Estimated by a model fitted to DFT

Q: What does ML-HSE06 give for molybdenum at a zinc site paired with interstitial hydrogen in wurtzite ZnO (remark: shallow levels aren't counted)?
A: The transition level below conduction band (+2/+1) is 0.4 eV.

Q: What does surrogate HSE06 give for Ca occupying one Ga site adjacent to one Cd atom in place of a host Ga atom in zinc-blende GaP (remark: shallow levels aren't counted)?
A: The charge transition level (0/-1) below the conduction band minimum is 2.13 eV.

Q: What does surrogate HSE give for the complex formed by Mg at a substitutional site and vanadium at an interstitial site in diamond cubic Si (Fd-3m) (remark: shallow levels aren't counted)?
A: The acceptor level (0/-1) below E_c is 0.02 eV.

Task: estimate the ML-HSE06 result for an interstitial Cu atom immediately neighbouring one I atom in place of a host O atom in monoclinic HfO2 (remark: shallow levels aren't counted).
Answer: +5/+3 level below the conduction band minimum 5.03 eV

Task: estimate the ML-estimated HSE06 result for the nearest-neighbour pair of a single H interstitial and a single Na atom replacing In in zinc-blende InP (remark: shallow levels aren't counted).
Answer: CBM-referenced depth of ε(0/-1) 1.22 eV

Q: What does ML-HSE06 give for a single B atom replacing Si and substitutional Ag on the Si site on neighbouring sites in beta-Si3N4 (P63/m) (remark: shallow levels aren't counted)?
A: The -1/-2 transition level relative to the CBM (downward) is 4.1 eV.

Q: What does ML-HSE06 give for the 1NN complex of Be on the Al sublattice with Cu on the Al sublattice in alpha-Al2O3 (R-3c) (remark: shallow levels aren't counted)?
A: The ε(-2/-3) measured down from the conduction band edge is 3.56 eV.

Task: estimate the ML-HSE06 result for a complex of a K atom occupying a Ge site and P on the O site in alpha-quartz GeO2 (P3121) (remark: shallow levels aren't counted).
Answer: energy of the -1/-2 transition below the conduction band bottom 1.87 eV